# Predictions of a model fitted to DFT for known or invented materials (not first-principles results)

With ML-r²SCAN, we obtain for YIn5(ScO3)6 (P-3) a modulus of rigidity (G) of 75 GPa.